Neural-network predictions for materials that may not exist (not calculations):

Calculations on a neutral Y vacancy in Y7Ru2Bi2 [Imm2] (Y-rich) with ML-r2SCAN yield a defect formation energy of 1.66 eV.